Ca2TiTe4 (100) [Ama2] with a ZrSi2 (010) overlayer was studied in ML-r2SCAN+rVV10 (remark: this method failed a lab check), where its work of interfacial separation equals 1.26 J/m2. Within ML-r2SCAN+rVV10 with HSE06 band edges, the MoN (10-10)/KBr (100) interface (remark: this method failed a lab check) is found to have a Schottky barrier Φn of 1.70 eV.